Rough figures, taken from calculations and perturbed at random

{"compound": "SnO2", "space_group": "P42/mnm", "system": "In_i, q = +3, rutile", "method": "approximate r2SCAN", "migration barrier (along [0 0 1]) [eV]": 0.44}
{"compound": "Ti", "system": "Ag_Ti-V_Ti pair, hcp", "method": "approximate r2SCAN", "migration barrier (within the (0 0 1) plane) [eV]": 1.16}
{"compound": "β-Si3N4", "system": "one P atom in place of a host Si atom next to Si occupying one N site", "method": "approximate HSE06", "remark": "some electrons of P_Si–Si_N(-3) may be the host's own; some electrons of P_Si–Si_N(-4) may be the host's own; P_Si–Si_N(-4) may not be converged; P_Si–Si_N can rearrange into a lower defect; the host may rearrange around P_Si–Si_N(-4)", "-3/-4 level, VBM-referenced [eV]": 4.98}
{"compound": "wurtzite GaN", "system": "Mg at a Ga site beside Be in place of one Ga atom", "method": "approximate HSE06", "remark": "the host may rearrange around Be_Ga–Mg_Ga(+1)", "pair binding energy (Be_Ga(0) + Mg_Ga(0) + h⁺ → Be_Ga–Mg_Ga(+1)) [eV]": 0.49}
{"compound": "alpha-quartz SiO2", "space_group": "P3221", "system": "C on Si's site next to Zr on Si's site", "method": "approximate HSE06", "0/-1 ionization level above the VBM [eV]": 6.29}
{"compound": "Si2N2O", "space_group": "Cmc21", "system": "Al on Si's site next to N on O's site", "method": "approximate HSE06", "binding energy associated with Al_Si(-1) + N_O(0) → Al_Si–N_O(-1) [eV]": 0.01}
{"compound": "GaSb", "system": "+1 state of mobile interstitial Au, zinc-blende", "method": "approximate HSE06", "hopping barrier for long-range diffusion (in all three dimensions) [eV]": 0.56}
{"compound": "zinc-blende GaAs", "system": "In on Ga's site next to Mg on Ga's site", "method": "approximate HSE06", "complex binding energy for total charge -1 [eV]": 0.41}
{"compound": "HfZrO4", "space_group": "Pc", "system": "substitutional tungsten on the hafnium sublattice paired with a missing oxygen atom, an ordered alloy", "method": "approximate HSE06", "remark": "some electrons of W_Hf–v_O(-4) may be the host's own; some electrons of W_Hf(-3) may be the host's own", "complex binding energy, W_Hf(-3) + v_O(-1) → W_Hf–v_O(-4) [eV]": 1.69}
{"compound": "α-Al2O3", "system": "C atom occupying an Al site paired with a Ca_Al substitution", "method": "approximate HSE06", "pair binding energy (C_Al(+2) + Ca_Al(+1) → C_Al–Ca_Al(+3)) [eV]": 0.83}
{"compound": "zinc-blende GaP", "system": "Mg_Ga-S_P pair", "method": "approximate HSE06", "binding energy of the neutral pair [eV]": 2.74}
{"compound": "ZnS", "system": "Al(Zn) diffusing via V(Zn) with charge -1, zinc-blende", "method": "approximate r2SCAN", "energy barrier for diffusion (excluding formation) (in all three dimensions) [eV]": 1.49}